Values estimated by a neural network for materials that may not exist

With ML-r2SCAN+rVV10 with HSE06 band edges, we obtain for Pnma LaYO3(001) on C2/m SrBi2O4(100) a valence band step from SrBi2O4 to LaYO3 of -0.15 eV.
With ML-r2SCAN+rVV10 with HSE06 band edges, we obtain for cubic NaH(100) grown on tetragonal Ga2AsP(100) [zincblende (110)] a valence band step from Ga2AsP to NaH of -2.03 eV.
Calculations on cubic RbAu(110) grown on cubic SrTiO3(110), lattice match 3 with ML-r2SCAN+rVV10 with HSE06 band edges yield a valence band step from SrTiO3 to RbAu of 2.65 eV.
With ML-r2SCAN+rVV10 with HSE06 band edges, we obtain for cubic SnTe(100) grown on SrMgS2(100) [P-4m2] [zincblende (110)], lattice match 4 a valence band step from SrMgS2 to SnTe of 2.36 eV.
Calculations on orthorhombic SnS(100) grown on cubic Cu3VSe4(110) with ML-r2SCAN+rVV10 with HSE06 band edges yield a valence band step from Cu3VSe4 to SnS of -0.09 eV.
With ML-r2SCAN+rVV10 with HSE06 band edges, we obtain for P4/nmm BiOBr(001) on P42/mbc PdSe(001) a valence band step from PdSe to BiOBr of -2.43 eV.
With ML-r2SCAN+rVV10 with HSE06 band edges, we obtain for hexagonal KSnAs(10-10) grown on cubic CdS(110) a valence band step from CdS to KSnAs of 2.32 eV.
Calculations on I-42d CuAlSe2(110) on I-42d AgInSe2(101) with ML-r2SCAN+rVV10 with HSE06 band edges yield a valence band step from AgInSe2 to CuAlSe2 of 0.03 eV.
Calculations on cubic BaF2(111) grown on orthorhombic BaCeO3(001) with ML-r2SCAN+rVV10 with HSE06 band edges yield a valence band step from BaCeO3 to BaF2 of -3.33 eV.
With ML-r2SCAN+rVV10 with HSE06 band edges, we obtain for tetragonal SrWO4(001) grown on tetragonal CaGeN2(001) a valence band step from CaGeN2 to SrWO4 of -2.66 eV.
Calculations on orthorhombic Zn2SnO4(101) [spinel (111)] grown on Tm3As4(110) [Fdd2] with ML-r2SCAN+rVV10 with HSE06 band edges (remark: 4f levels left out) yield a valence band step from Tm3As4 to Zn2SnO4 of -2.51 eV.
Calculations on rhombohedral RbNdS2(0001) grown on cubic GaAs(100) with ML-r2SCAN+rVV10 with HSE06 band edges (remark: 4f levels left out) yield a valence band step from GaAs to RbNdS2 of 0.03 eV.